{"formula": "RuAs2O6", "sg": "P42/mnm", "xc": "ML-r2SCAN", "predicted energy band gap [eV]": 0.0}
{"formula": "MgAs2F12", "sg": "P-1", "case": "(111) surface, from the bulk band edges", "xc": "ML-HSE06", "ionization energy [eV]": 12.1}
{"formula": "Ag2FeSiO4", "sg": "Pna21, orthorhombic", "case": "(2 1 0) facet, from the bulk band edges", "xc": "ML-r²SCAN+U", "ionization energy [eV]": 5.4}
{"formula": "barium metaniobate (BaNb2O6)", "sg": "Pbcn, orthorhombic", "xc": "ML-r2SCAN", "mean linear CTE at room temperature [×10⁻⁶ K⁻¹]": 9}
{"formula": "Ag9Si2O8(NO3)", "sg": "P1, triclinic", "case": "(0 1 0) facet, from the bulk band edges", "xc": "ML-r2SCAN", "ionization energy [eV]": 5.8}
{"formula": "Rh2TiAl", "sg": "I4/mmm", "case": "(301) surface", "xc": "ML-r2SCAN", "vacuum work function [eV]": 4.3}
{"formula": "SrCaZnSi3P5", "sg": "P4212, tetragonal", "xc": "ML-r²SCAN+rVV10, quasi-harmonic to first order", "average linear CTE at room temperature (r2SCAN) [×10⁻⁶ K⁻¹]": 10}
{"formula": "cubic TiRu (100) contact to orthorhombic AlInN2 (010) [wurtzite (10-10)]", "xc": "ML-r²SCAN+rVV10 with HSE06 band edges", "remark": "this method failed a lab check", "φ_Bn [eV]": 0.4}
{"formula": "Rb6Ta3Nb3O12(BO3)4", "sg": "P-62m, hexagonal", "xc": "ML-HSE06, on the structure from r²SCAN", "HSE06 electronic dielectric constant": 3.8}
{"formula": "ZrTmB4", "sg": "P6/mmm, hexagonal", "xc": "ML-PBEsol", "bulk resistivity at room temperature [μΩ-cm]": 7}
{"formula": "SrRhGa", "sg": "P4/nmm, tetragonal", "case": "(1 0 3) facet", "xc": "ML-r2SCAN", "vacuum work function [eV]": 3.1}
{"formula": "(Pr,Yb)O_x-inserted amorphous SiO2/HfO2 (inserted cations: 50% Pr, 50% Yb)", "xc": "ML-r2SCAN", "remark": "a learned potential made the glass; this method failed a lab check; the HfO2 is largely crystalline", "threshold voltage shift [V]": -0.45}